Values estimated by a neural network for materials that may not exist (not calculations)

Pd$_3$CdAs$_4$ (I-42m)
functional: ML-r2SCAN+rVV10
average volume per atom: 19.5 A^3/atom

Y21Ta3GaW7N41 (Cmcm)
functional: ML-DFT (r2SCAN)
average volume per atom: 14.2 A^3/atom

Cd$_2$Ge$_2$As$_3$P (C2)
functional: ML-hybrid DFT (HSE06)
average volume per atom: 24.7 A^3/atom

La2GeSi (R3m)
functional: ML-r2SCAN+rVV10
average volume per atom: 26.6 A^3/atom

Ba2CaZn2 (R-3)
functional: ML-DFT (r2SCAN)
average volume per atom: 37.9 A^3/atom

Rb4ZnS5 (Ibam)
functional: ML-r2SCAN+rVV10
average volume per atom: 30.4 A^3/atom

Na$_4$In$_3$AlS$_8$ (R-3m)
functional: ML-DFT (r2SCAN)
average volume per atom: 20.2 A^3/atom

Be$_3$B$_6$C$_2$ (Amm2)
functional: ML-DFT (r2SCAN)
average volume per atom: 7.56 A^3/atom